Estimates, from a fitted model

For each compound: ML-estimated Debye temperature [K]; ML-estimated bulk modulus B [GPa]; ML-estimated volume per atom [Å³]; ML-estimated formation enthalpy [eV/atom]
Ba₃.₆₃Lu₀.₃₇Bi₃: 140, 30.2, 41.1, -1.08
Cr₂Sr₂Sb₂Br₂O: 190, 42.3, 23.8, -1.47
IrZnCa₃O₆ (space group R3̄c, #167): 390, 135, 12.15, -2.39
Ru₂Y: 260, 174, 17.71, -0.26
Cu₆Sr₃B₂N₈: 330, 84, 13.79, -0.37
Ru₄Mg₃CaO₁₂: 550, 200, 10.34, -1.94
Cd₁₃Be₃DyRbTe₁₈: 160, 37.5, 31.9, -0.57
Al₀.₉₉₉₉Si₀.₀₁₀₁Co₀.₄₉₅Ni₀.₄₉₅: 540, 167, 11.94, -0.61
Bi₃NbMn₄O₁₂: 350, 110, 12.68, -1.94
C₂CsKPd: 190, 30.4, 26.9, -0.07
VTiHfNbTa: 220, 132, 18.09, -0.06
Ni₉GaLa₂ (space group P6/mmm, #191): 360, 130, 14.62, -0.32
Na₃O₆SbZn₂: 480, 103, 11.17, -1.87
MgPCd₃: 230, 54, 21.9, -0.25
Mg0.92P0.08 (space group P63/mmc): 390, 39.8, 22.2, -0.15
Zn₁₇Se₁₅: 280, 63, 22.6, -0.85
Cr₂VSi: 630, 186, 12.14, -0.37
TlGe₂Au₂: 160, 78, 20.8, -0.04
V₄La₃Ge₄: 300, 87, 20.2, -0.61
Ce₂As₂Sn: 240, 70, 26.8, -1.24
NiTi₃: 380, 125, 15.33, -0.25
CaPIr: 270, 124, 19.19, -1.01
MoMnVTiAs: 410, 161, 14.38, -0.50
GaLuAs₂ (space group P4/nmm, #129): 240, 75, 22.0, -0.85